Surrogate-model predictions for real and hypothetical materials (not calculations).

Within ML-DFT (r2SCAN), AcLaZr2Sb2O12 in C2/c (remark: without LO-TO splitting) is found to have a highest zone-center phonon of 751 cm⁻¹.
monolayer MoS2 on ZrC(100) was studied in ML-r²SCAN+rVV10 with HSE06 band edges (remark: this method failed a lab check), where its electron barrier equals 0.17 eV.